Rough figures, taken from calculations and perturbed at random

monoclinic HfO2 (P21/c), Ca on Hf's site next to Sc on Hf's site by approximate hybrid DFT (HSE06) -> pairing energy for (Ca(Hf)–Sc(Hf))^{-3} from Ca(Hf)^{-2} + Sc(Hf)^{-1} (energy cost of separating the pair) -0.43 eV
alpha-Al2O3 (R-3c, no. 167), Hf(Al) defect by approximate hybrid DFT (HSE06) -> (+1/0) CTL above the VBM 7.23 eV